ML-r²SCAN predicts that Sr₃Te₄O₁₁ (space group P-1) has an ε∞ of 3.6. ML-r²SCAN gives AlH₃ (space group C2/m) an optical dielectric constant calculated with r2SCAN of 3.4. ML-HSE06 gives AsNa2CoS5 (space group I4/mcm) an ε∞ of 5.5. ML-HSE06 predicts that YRbFr₂Cl₆ (space group Pm) has an ε∞ of 2.6. ML-HSE06 gives HfPdCa₂O₆ (space group P2₁/c) an ε∞ of 5.2. ML-HSE06 predicts that Mg30CdCoO32 (space group P4/mmm) has an ε∞ of 3.1. ML-r2SCANh gives KFeI₃O₁₀H (space group P-1) an ε∞ of 3.6. ML-HSE06 gives CoSrAs₂O₇ (space group C222) an ε∞ of 3.0. ML-r²SCAN predicts that LuIn₃N₄ (space group Cm) has an optical dielectric constant calculated with r2SCAN of 7.4. ML-r2SCANh gives SnGaInBeN₄ (space group Pc) an ε∞ of 5.9. ML-HSE06 gives Mn2SiO5 (space group P-1) an ε∞ of 4.3. ML-HSE06 predicts that Cu₂SrAs₂S₆ (space group P-1) has an ε∞ of 6.4.